Machine-learning estimates, not calculations

[ML-r2SCAN+rVV10] C2/m Ga4GeO8(20-1) on Pmc21 AlGaN2(010) [wurtzite (10-10)]: work of separation = 1.06 J/m²
[ML-r2SCAN+rVV10] Hf2Te(001) covered by Au(100): work of separation = 1.85 J/m²
[ML-r2SCAN+rVV10] R-3m CuRhO2(01-12) on I4mm Pb2ZrTiO6(100) [perovskite (110)]: work of separation = 1.36 J/m²
[ML-r2SCAN+rVV10] Fm-3m ZrO2(111) on P63mc InN(11-20): work of separation = 1.14 J/m²
[ML-r2SCAN+rVV10] CrSb(10-10) covered by Ho(10-10): work of separation = 2.58 J/m²
[ML-r2SCAN+rVV10] Ti6O(0001) covered by Ni3Si(110): work of separation = 5.4 J/m²
[ML-r2SCAN+rVV10] TiNb3O6(10-11) covered by PtSn(10-10) (remark: this method failed a lab check: work of separation): work of separation = 0.81 J/m²
[ML-r2SCAN+rVV10] Tm(10-10) covered by In(101): work of separation = 2.3 J/m²
[ML-r2SCAN+rVV10] Fm-3m Pb(111) on I4/mmm WSi2(110): work of separation = 1.65 J/m²
[ML-r2SCAN+rVV10] MoN(10-10) covered by TmAu(100): work of separation = 3.43 J/m²
[ML-r2SCAN+rVV10] MgCl2(0001) covered by Rb2PtS2(001): work of separation = 0.23 J/m²
[ML-r2SCAN+rVV10] Sc(0001) on B-ended MgB2(0001) (aluminium diboride structure) (remark: this method has passed no lab check, and failed one on pairs that react): work of separation = 5.94 J/m²
[ML-r2SCAN+rVV10] P-3m1 SrZn2P2(0001) on I4/mmm Th2N2Te(101): work of separation = 1.07 J/m²
[ML-r2SCAN+rVV10] BP(100) covered by Ti3AlC(100) (remark: this method failed a lab check: work of separation): work of separation = 3.82 J/m²
[ML-r2SCAN+rVV10] MgWO4(110) covered by Ta(100) (remark: this method failed a lab check: work of separation): work of separation = 1.99 J/m²
[ML-r2SCAN+rVV10] TmOI(001) covered by ZrNi3(10-11) (remark: this method failed a lab check: work of separation): work of separation = 1.01 J/m²